ML-r²SCAN+U predicts that USbO4 (Cmmm) has a largest local spin moment inside an integration sphere of 1.21 Bohr magnetons.
ML-r2SCAN meta-GGA gives U2Ni3Ga5 (P4/mnc) a largest local spin moment inside an integration sphere of 2.34 Bohr magnetons.
ML-r²SCAN+U gives BaV2O5 (Cmcm) a largest local spin moment inside an integration sphere of 0.68 Bohr magnetons.
ML-r²SCAN+U gives Ba15Cu8VO24 (C2) a largest local spin moment inside an integration sphere of 0.97 Bohr magnetons.
ML-r2SCAN meta-GGA predicts that HfCu5Pd2Pt4 (I4/mmm) has a largest local spin moment inside an integration sphere of 0.28 Bohr magnetons.
ML-r2SCAN meta-GGA gives Ho2FeSi2 (Immm) (remark: 4f moments left out) a largest local spin moment inside an integration sphere of 2.37 Bohr magnetons.
ML-r2SCAN meta-GGA predicts that Cr4OSiC2 (P-6m2) has a largest local spin moment inside an integration sphere of 2.07 Bohr magnetons.
ML-r2SCAN meta-GGA predicts that UMnO2 (Pnma) has a largest local spin moment inside an integration sphere of 3.73 Bohr magnetons.
ML-r²SCAN+U gives MgNiF4 (P21) a largest local spin moment inside an integration sphere of 1.72 Bohr magnetons.
ML-r²SCAN+U+rVV10 gives FrKFe2Br8 (C2/m) a largest local spin moment inside an integration sphere of 3.95 Bohr magnetons.
ML-r2SCAN meta-GGA predicts that VSnAu (Fmmm) has a largest local spin moment inside an integration sphere of 2.14 Bohr magnetons.
ML-r2SCAN meta-GGA predicts that Nb2Cr2C3 (C2/m) has a largest local spin moment inside an integration sphere of 1.42 Bohr magnetons.
ML-r2SCAN meta-GGA predicts that BaCrSeO6 (C2) has a largest local spin moment inside an integration sphere of 1.57 Bohr magnetons.
ML-r2SCAN meta-GGA predicts that Y3Co5B2 (P4/mbm) has a largest local spin moment inside an integration sphere of 1.06 Bohr magnetons.
ML-r2SCAN meta-GGA predicts that TiCu3Ag2Pd12 (Cm) has a largest local spin moment inside an integration sphere of 0.38 Bohr magnetons.
ML-r2SCAN meta-GGA gives Y4Ni2Zn5 (P2/m) a largest local spin moment inside an integration sphere of 0.18 Bohr magnetons.
ML-r²SCAN+rVV10 gives K2MnP2S6 (P2_1/c) a largest local spin moment inside an integration sphere of 4.38 Bohr magnetons.
ML-r²SCAN+U predicts that Cu2GeF8 (C2/m) has a largest local spin moment inside an integration sphere of 0.84 Bohr magnetons.
ML-r2SCAN meta-GGA predicts that Zr3SiIr2 (P4/mmm) has a largest local spin moment inside an integration sphere of 0.28 Bohr magnetons.
ML-r2SCAN meta-GGA gives MnFeB4 (P6/mmm) a largest local spin moment inside an integration sphere of 2.83 Bohr magnetons.
ML-r²SCAN+U gives MnTaO4 (Cmmm) a largest local spin moment inside an integration sphere of 3.40 Bohr magnetons.
ML-r²SCAN+rVV10 gives Co3Ag5Rh2S10 (P-4m2) a largest local spin moment inside an integration sphere of 1.61 Bohr magnetons.
ML-r2SCAN meta-GGA gives Zr6Co5Si9 (Imm2) a largest local spin moment inside an integration sphere of 0.66 Bohr magnetons.
ML-r²SCAN+U predicts that Ca2MnSn2O8 (C2/m) has a largest local spin moment inside an integration sphere of 2.66 Bohr magnetons.
ML-r²SCAN+rVV10 gives Sr2ScV2 (Ibam) a largest local spin moment inside an integration sphere of 1.76 Bohr magnetons.
ML-r²SCAN+U gives Ca3Fe2O6 (R-3c) a largest local spin moment inside an integration sphere of 3.95 Bohr magnetons.
ML-r2SCAN meta-GGA gives Y6AlCo9Si6 (P-3m1) a largest local spin moment inside an integration sphere of 1.05 Bohr magnetons.
ML-r2SCAN meta-GGA predicts that ZrRu3Sn2 (P6/mmm) has a largest local spin moment inside an integration sphere of 0.45 Bohr magnetons.
ML-r²SCAN+U gives FeS2O5 (Pbcn) a largest local spin moment inside an integration sphere of 3.53 Bohr magnetons.
ML-r2SCAN meta-GGA predicts that Fe2Pt9Al (P4/mmm) has a largest local spin moment inside an integration sphere of 3.62 Bohr magnetons.
ML-r2SCAN meta-GGA gives VTiNi2 (Cmmm) a largest local spin moment inside an integration sphere of 0.95 Bohr magnetons.
ML-r2SCAN meta-GGA predicts that CsGa14As2Ir7Ru (Pmm2) has a largest local spin moment inside an integration sphere of 0.34 Bohr magnetons.